Estimates for ideal, clean interfaces

Task: estimate the ML-estimated r²SCAN+rVV10 result for Pmc21 ScAlN2(010) [wurtzite (10-10)] on P42/mnm SnO2(110).
Answer: separation work 1.75 J/m²

Task: estimate the ML-estimated r²SCAN+rVV10 result for cubic bismuth stannate (110) grown on orthorhombic rhodium(III) oxide (001).
Answer: separation work 1.17 J/m²